Surrogate-model predictions

ML-r2SCAN+rVV10 run on Fm-3m CoSi2(110) on Pm-3m TbMg(100) finished: work of interfacial separation = 3.4 J/m2
ML-r2SCAN+rVV10 run on Fm-3m Al(111) on Im-3m Ta(111) finished: work of interfacial separation = 4.32 J/m2
ML-r2SCAN+rVV10 run on Na3P(10-10) covered by Ag(111) (remark: this method failed a lab check: work of separation) finished: work of interfacial separation = 0.64 J/m2
ML-r2SCAN+rVV10 run on ZnFe2O4(110) covered by Rh2S3(010) finished: work of interfacial separation = 1.32 J/m2
ML-r2SCAN+rVV10 run on YCu5(11-21) covered by Pa(101) finished: work of interfacial separation = 3.5 J/m2
ML-r2SCAN+rVV10 run on P63/mmc PtSb(10-10) on I4/mmm MoSi2(101) finished: work of interfacial separation = 2.14 J/m2
ML-r2SCAN+rVV10 run on CuGaS2(101) covered by Ga2AsP(100) [zincblende (110)] finished: work of interfacial separation = 0.78 J/m2
ML-r2SCAN+rVV10 run on MoSe2(0001) covered by Pt3Si(11-1) (remark: this method failed a lab check: work of separation) finished: work of interfacial separation = 1.19 J/m2
ML-r2SCAN+rVV10 run on TiAl3(001) covered by Re(0001) finished: work of interfacial separation = 4.61 J/m2
ML-r2SCAN+rVV10 run on PtP2(100) covered by LaS(100) (remark: this method failed a lab check: work of separation) finished: work of interfacial separation = 2.55 J/m2
ML-r2SCAN+rVV10 run on BiGaO3(100) covered by NdZn(100) (remark: this method failed a lab check: work of separation) finished: work of interfacial separation = 3.11 J/m2
ML-r2SCAN+rVV10 run on Ca2Sn(100) covered by Cu(100) (remark: this method failed a lab check: work of separation) finished: work of interfacial separation = 1.7 J/m2
ML-r2SCAN+rVV10 run on P21/c Co2Al9(101) on Pnma MoGe2(001) finished: work of interfacial separation = 3.62 J/m2
ML-r2SCAN+rVV10 run on Sc2Te3(001) covered by AgInS2(110) finished: work of interfacial separation = 1.01 J/m2
ML-r2SCAN+rVV10 run on Ba3V2O8(01-12) covered by Cu6Sn5(100) (remark: this method failed a lab check: work of separation) finished: work of interfacial separation = 0.62 J/m2
ML-r2SCAN+rVV10 run on AlInP2(001) [zincblende (100)] covered by TiAl(001) (remark: this method failed a lab check: work of separation) finished: work of interfacial separation = 3.14 J/m2